Compound, Space group, Case, Theory, Remark, Transition level above valence band (0/-1) [eV]
CuCdGaS3, P-4, Cu vacancy, ML-r2SCAN with HSE06 band edges, further charges may be stable, 0.10